Predictions of a model fitted to DFT for real and hypothetical materials (not first-principles results)

HgBe7Te8 [No. 216] was studied in ML-r²SCAN+rVV10, where its Young's modulus equals 91 GPa.
MnSn2Se4 [No. 8] was studied in ML-r²SCAN+rVV10, where its Young's modulus equals 39.6 GPa.